{"compound": "La2Zr2O7 (lanthanum zirconate)", "space_group": "Fd-3m", "system": "Mg atom occupying a La lattice site (MgLa)", "method": "ML-DD-RSH-CAM", "remark": "further charges may be stable", "E(0/−) - E_VBM [eV]": 1.66}
{"compound": "film of BAs (110) [F-43m] on PrBr3 (10-10) [P6_3/m]", "method": "ML-r2SCAN+rVV10", "remark": "this method failed a lab check", "ideal work of separation [J/m2]": 0.16}